formula & space group & functional & remark & highest zone-center phonon [cm⁻¹] \\
\hline
MnC2O4·2H2O & C2/c & ML-r²SCAN+U+rVV10 & without LO-TO splitting & 3519 \\